Neural-network predictions for materials that may not exist (not calculations).

Formula; Functional; Valence offset (film less substrate) [eV]
rhombohedral YOF (0001)/cubic C (110) heterojunction; ML-r2SCAN+rVV10 with HSE06 band edges; -0.7
orthorhombic Rb2Se3 (110)/hexagonal MgTe (10-10) heterojunction; ML-r2SCAN+rVV10 with HSE06 band edges; 0.2